formula, symmetry, functional, result
CsAl8SnRu2, #123, ML-DFT-r2SCAN, A^U 1.77
LuRe4Fe4, P42/nmc, ML-DFT-r2SCAN, logarithmic derivative of the magnetic moment with respect to volume 1.53
Sn2MnB6, #55, ML-DFT-r2SCAN, stiffness matrix element C66 142.9 GPa
CuGeTeAs, #1, ML-r2SCAN+rVV10, smallest intraband plasma frequency 0.61 eV